Task: estimate the ML-DFT-r2SCAN result for double perovskite Ca₂AlTaO₆ (temperature: 300).
Answer: mean lattice thermal conductivity with one isotope of each element at 300 K by the Boltzmann equation in r2SCAN 7 W/(m K)

Task: estimate the ML-r²SCAN+rVV10 result for BeSnN2 (P3m1) (at 300 K).
Answer: isotopically pure lattice thermal conductivity 12 W/(m K)

Q: What does ML-r²SCAN+rVV10 give for Rb₂BaThTe₃S (C2/m) (temperature: 300)?
A: The mean lattice thermal conductivity with one isotope of each element at 300 K by the Boltzmann equation in r2SCAN is 1.1 W/(m K).

Q: What does ML-DFT-r2SCAN give for Mn₅Cu₁₀Sn₃Ge₂Se₂₀ (P4) (at 300 K)?
A: The isotopically pure lattice thermal conductivity is 2.1 W/(m K).

Task: estimate the ML-DFT-r2SCAN result for NbAl12Ge3O24 (Pnnm).
Answer: mean lattice thermal conductivity with one isotope of each element at 300 K by the Boltzmann equation in r2SCAN 8 W/(m K)

Q: What does ML-r²SCAN+rVV10 give for LiNbSe₂ (P6₃/mmc) (temperature: 300)?
A: The mean lattice thermal conductivity with one isotope of each element at 300 K by the Boltzmann equation in r2SCAN is 10 W/(m K).

Task: estimate the ML-DFT-r2SCAN result for calcium magnesium carbonate (R3̄).
Answer: mean lattice thermal conductivity with one isotope of each element at 300 K by the Boltzmann equation in r2SCAN 7 W/(m K)

Q: What does ML-r²SCAN+rVV10 give for NbIn2Te8Au5 (Cm) (temperature: 300)?
A: The mean lattice thermal conductivity with one isotope of each element at 300 K by the Boltzmann equation in r2SCAN is 0.7 W/(m K).

Task: estimate the ML-r²SCAN+rVV10 result for TlGePSe (C2/m) (temperature: 300).
Answer: mean lattice thermal conductivity with one isotope of each element at 300 K by the Boltzmann equation in r2SCAN 0.7 W/(m K)

Task: estimate the ML-DFT-r2SCAN result for SrAlSiS4F (P3m1).
Answer: mean lattice thermal conductivity with one isotope of each element at 300 K by the Boltzmann equation in r2SCAN 2.9 W/(m K)

Q: What does ML-DFT-r2SCAN give for Ca₂CuZn₂As₃ (I4₁md) (at 300 K)?
A: The isotopically pure lattice thermal conductivity is 1.9 W/(m K).

Q: What does ML-DFT-r2SCAN give for CaMgSi2As4 (I-4) (temperature: 300)?
A: The mean lattice thermal conductivity with one isotope of each element at 300 K by the Boltzmann equation in r2SCAN is 1.9 W/(m K).

Q: What does ML-r²SCAN+rVV10 give for Sn₂TeS (Pmc2₁) (at 300 K)?
A: The isotopically pure lattice thermal conductivity is 1.2 W/(m K).

Task: estimate the ML-r²SCAN+rVV10 result for Tl₃Bi₃As₄Se₆S₄ (C2/m) (at 300 K).
Answer: isotopically pure lattice thermal conductivity 0.6 W/(m K)

Q: What does ML-r²SCAN+rVV10 give for K2Zr2ZnSe6 (P1) (at 300 K)?
A: The isotopically pure lattice thermal conductivity is 0.9 W/(m K).

Task: estimate the ML-r²SCAN+rVV10 result for KSrBiCl6 (P-1) (at 300 K).
Answer: isotopically pure lattice thermal conductivity 0.5 W/(m K)

Q: What does ML-r²SCAN+rVV10 give for NaAlGe₂N₄ (I4̄2m) (temperature: 300)?
A: The mean lattice thermal conductivity with one isotope of each element at 300 K by the Boltzmann equation in r2SCAN is 58 W/(m K).

Task: estimate the ML-DFT-r2SCAN result for Cs3ThF7 (Cm) (at 300 K).
Answer: isotopically pure lattice thermal conductivity 0.7 W/(m K)

Task: estimate the ML-DFT-r2SCAN result for CaZn₄Se₅ (I422) (at 300 K).
Answer: isotopically pure lattice thermal conductivity 2.1 W/(m K)

Q: What does ML-r²SCAN+rVV10 give for SmBiS3 (P21/m)?
A: The mean lattice thermal conductivity with one isotope of each element at 300 K by the Boltzmann equation in r2SCAN is 2.4 W/(m K).

Task: estimate the ML-DFT-r2SCAN result for U3Fe3AsO16 (P21/c) (at 300 K).
Answer: isotopically pure lattice thermal conductivity 4 W/(m K)

Task: estimate the ML-r²SCAN+U result for DyCr(BO₃)₂ (R3̄) (at 300 K).
Answer: isotopically pure lattice thermal conductivity 11 W/(m K)

Task: estimate the ML-DFT-r2SCAN result for Pa₂SnO₆ (P1̄) (at 300 K).
Answer: isotopically pure lattice thermal conductivity 3.2 W/(m K)

Task: estimate the ML-DFT-r2SCAN result for Ba5As3AuN2 (P-1) (at 300 K).
Answer: isotopically pure lattice thermal conductivity 0.9 W/(m K)

Q: What does ML-DFT-r2SCAN give for Bi2HgTe4 (R-3m) (at 300 K)?
A: The isotopically pure lattice thermal conductivity is 0.9 W/(m K).

Q: What does ML-DFT-r2SCAN give for Zn₁₅PtO₁₆ (Cm) (at 300 K)?
A: The isotopically pure lattice thermal conductivity is 15 W/(m K).

Task: estimate the ML-DFT-r2SCAN result for CuPt₄S₅ (P4₂/mmc) (temperature: 300).
Answer: mean lattice thermal conductivity with one isotope of each element at 300 K by the Boltzmann equation in r2SCAN 32 W/(m K)

Task: estimate the ML-r²SCAN+rVV10 result for Li₂Ho₂Al₂ZnSe₈ (P1̄) (temperature: 300).
Answer: mean lattice thermal conductivity with one isotope of each element at 300 K by the Boltzmann equation in r2SCAN 1.2 W/(m K)

Task: estimate the ML-DFT-r2SCAN result for LiFeS₂ (I4̄2d) (at 300 K).
Answer: isotopically pure lattice thermal conductivity 13 W/(m K)

Q: What does ML-r²SCAN+U give for Sr₂Ni(BO₃)₂ (C2/m) (at 300 K)?
A: The isotopically pure lattice thermal conductivity is 4 W/(m K).

Task: estimate the ML-DFT-r2SCAN result for C₅H₁₁NO₅S (P1̄) (at 300 K).
Answer: isotopically pure lattice thermal conductivity 1.6 W/(m K)

Q: What does ML-r²SCAN+rVV10 give for LiMgAlF₆ (P321)?
A: The mean lattice thermal conductivity with one isotope of each element at 300 K by the Boltzmann equation in r2SCAN is 6 W/(m K).